The following values are all machine-learning estimates of the named functional's results, rather than calculations or measurements. Some random noise has been added.

Estimated DFT-r2SCAN interfacial dopant segregation energy for the Ru_i defect located at the Si(001)/Zr0.9Al0.1O1.95 boundary (remark: an idealized interface; a learned potential made the glass): -0.17 eV.
For an interstitial C atom located at the Ge(001)/HfO2 boundary (remark: an idealized interface; a learned potential made the glass), the estimated DFT-r2SCAN interface segregation energy is -1.1 eV.
In the estimated DFT-r2SCAN description of a single Cl interstitial at the junction of Ca and Si(001) (remark: an idealized interface), the segregation energy (energy change on moving the dopant from inside the semiconductor to its most stable interface site) is -7.1 eV.
[estimated DFT-r2SCAN] The segregation energy (minimum dopant energy over interface sites minus its energy within the semiconductor) for the Zr interstitial placed at the Pt2Ge (Fe2P type)-on-Si(111) interface (remark: an idealized interface) is -2.73 eV.
When one vanadium atom in an interstitial position where Pb meets Si(001) (remark: an idealized interface) is treated with estimated DFT-r2SCAN, the segregation energy (dopant energy at the best interface site minus that inside the semiconductor) is -0.65 eV.
Property: segregation energy per dopant atom; system: an interface between Pd2Si and SiGe(110) containing the Zr_i defect (remark: an idealized interface); estimated DFT-r2SCAN value: -2.55 eV.
Turning to interstitial Zr at the interface between Ir (fcc) and SiGe(110) (remark: an idealized interface), the estimated DFT-r2SCAN segregation energy (dopant energy at the best interface site minus that inside the semiconductor) amounts to -3.04 eV.
The short answer is that the estimated DFT-r2SCAN dopant segregation energy (best interface site relative to the semiconductor interior, negative if the interface is preferred) for an interstitial Ru atom at the Si(110) face beneath a layer of ScNi2Ga (relaxed from COD 1523490) (remark: an idealized interface) is -2.62 eV.
Note on substitutional Mg on the Si site at the interface of Si(110) with an overlayer of PdSn4 (remark: an idealized interface): minimum segregation energy (interface minus semiconductor interior, at the most favourable site) with estimated DFT-r2SCAN is -2.4 eV.
This section concerns P at a site normally held by Si sitting between the Ta3Sn film and the Si(111) surface (remark: an idealized interface), whose segregation energy (final minus initial energy as the dopant leaves the semiconductor interior for the best interface site) in estimated DFT-r2SCAN is -0.9 eV.
